# Estimates from a network trained on simulations for possibly hypothetical materials (not simulated directly)

When hexagonal Ba2CuCd [P63/mmc] is calculated with ML-DFT (PBEsol), the electrical resistivity at 300 K is 55 micro-ohm cm.
We ran ML-PBEsol+SOC on hexagonal CaRhSn [P-62m] and found that its electrical resistivity at 300 K is 49 micro-ohm cm.
When interstitial N in C6H15N3O7 [C2/c] is calculated with ML-r2SCAN with HSE06 band edges (remark: further charges may be stable), the (+1/0) defect level above the top of the valence band is 1.46 eV.
When melt-quenched amorphous Al0.59Si0.41OxNy (N/(N+O) = 0.13) is calculated with ML-r2SCAN meta-GGA (remark: a learned potential made the glass), the predicted gap with tail states is 3.70 eV.
We ran ML-r2SCAN+rVV10 on orthorhombic ordered AlAs0.125P0.875 [P212121] and found that its bulk modulus is 89 GPa.
We ran ML-r2SCAN+rVV10 on melt-quenched amorphous Ga10Te73Zn17 (remark: a learned potential made the glass) and found that its per-atom formation energy is -0.15 eV/atom.
When melt-quenched amorphous Ge14S52Sb11Te23 is calculated with ML-r2SCAN with HSE06's shift (remark: a learned potential made the glass; this method failed a lab check), the predicted Tauc optical gap is 1.27 eV.
We ran ML-r2SCAN meta-GGA on the crystalline MoTa–a-Al2O3 interface, interfacial oxygen 2 nm⁻² (remark: a learned potential made the glass) and found that its ideal work of separation with unrelaxed surfaces is 2.28 J/m².
When tetragonal Zn2SnSiP4 [I-4] (temperature: 300) is calculated with ML-r2SCAN meta-GGA, the r2SCAN-BTE orientationally averaged lattice thermal conductivity at 300 K in the isotopically pure limit is 29.3 W/(m·K).
We ran ML-DD-RSH-CAM on an interstitial H atom in rhombohedral MgTiO3 [R3c] (remark: further charges may be stable) and found that its (0/-1) defect level above the top of the valence band is 5.61 eV.
When Y4Zr3N8 [P4132] is calculated with ML-r2SCAN meta-GGA, the predicted energy band gap is 1.01 eV.
We ran ML-HSE06+SOC on the AlAs0.1875Sb0.8125–In0.8125Al0.1875As0.8125P0.1875 heterointerface, strained to GaSb (001) (remark: this method failed a lab check) and found that its conduction band offset ΔEc (positive if lower in the first layer) is -0.99 eV.
We ran ML-r2SCAN+U on tetragonal Sr2MnO4(001) surface [I41/acd] (from the bulk band edges) and found that its ionization potential is 3.84 eV.
We ran ML-r2SCAN meta-GGA on melt-quenched amorphous B48Co6N46 (ρ = 2.849 g/cm³) (remark: a learned potential made the glass) and found that its static relative permittivity is 9.0.
When monoclinic SnTeO4 [Cc] is calculated with ML-r2SCAN and r2SCAN+rVV10, the ion-clamped dielectric constant is 4.66.
When C incorporated on the P sublattice in monoclinic Na3BP2 [P21/c] is calculated with ML-HSE06 hybrid DFT (remark: further charges may be stable), the (0/-1) defect level above the top of the valence band is 0.92 eV.